# Values estimated by a neural network for materials that may not exist (not simulated directly)

Task: estimate the ML-r2SCAN + SOC result for C$_{17}$H$_{15}$NO$_4$S [P$\bar{1}$, #2].
Answer: conduction spin splitting 0.0 meV

Task: estimate the ML-r2SCAN + SOC result for Be4BrClF6 [Cm].
Answer: conduction spin splitting 0.0 meV

Task: estimate the ML-r2SCAN + SOC result for Ba$_2$NdSbO$_6$ [Fm$\bar{3}$m, #225].
Answer: conduction spin splitting 0.0 meV

Q: What does ML-r2SCAN + SOC give for CaZr(AsO$_4$)$_2$ [P1, #1]?
A: The conduction spin splitting is 0.6 meV.

Q: What does ML-r2SCAN + SOC give for AgAlSnTe$_4$ (silver aluminum tin telluride) [I$\bar{4}$, #82]?
A: The conduction spin splitting is 0.0 meV.

Q: What does ML-r2SCAN + SOC give for Hg$_2$ZnAsI$_3$ [Pm, #6]?
A: The conduction spin splitting is 2.6 meV.

Task: estimate the ML-r2SCAN + SOC result for NH$_4$RbCl$_2$ [I4$_1$/amd, #141].
Answer: conduction spin splitting 0.0 meV

Q: What does ML-r2SCAN + SOC give for BaZn$_2$V$_2$O$_8$ (barium zinc vanadium oxide) [P$\bar{3}$, #147]?
A: The conduction spin splitting is 0.0 meV.